compound  space group  theory  remark  current spin polarization [%]
Pt7Ir3Cu5Zn14Pr35  R-3  ML-r²SCAN  4f moments left out  -1
AlCu2La5  I4/mcm  ML-r²SCAN  -  -3
IrMn3V4  Pmmm  ML-r²SCAN  -  23
Ir2NbHf  P4/mmm  ML-r²SCAN  -  3
Mn2CoRh  I-4m2  ML-r²SCAN  -  10
Al6AgCo5  Cmmm  ML-r²SCAN  -  28
SiCo4Cu3  I4/mmm  ML-r²SCAN  -  55
Fe3NiS4  Pm  ML-r²SCAN  -  23